Estimates, from a fitted model

Each compound, then its ML-estimated melting point [kelvins]
CdCsGdS3 is 1500
KS2 is 630
CuP2S6Sb is 770
Be13Co is 1700
FS is 190
Rb1.3Cs0.7TeBr6 is 930
AsF3 is 300
La3AlO6 is 2300
Br3NNd2 is 1300
Hg2Te3Br10 is 530
SrZnGeS4 is 1300
AuO4P is 820
Li2Se4SnSr is 1200
Cl3OSb is 400
MgAs is 1300
SrBi (space group P4/nmm) is 1400
Hg3P2S8Te3Y2 is 1100
IrP is 1700
Cs2CuISe3 is 830
GeLiNO is 1600
GeIrS is 1600
GaSn is 400
AlRu2 is 2000
Cl3K2SYb is 1100
NiSn2 is 1000
Ho2Ga2Se3 is 1400
Br2Pt is 680
Cl12Cs4IrTe is 750
H0.46V0.58Mo0.42S2 is 1200
Lu2O15Rb3Re3 is 1200
Ta2In2MnO9 is 1800
As2CaF14H2 is 370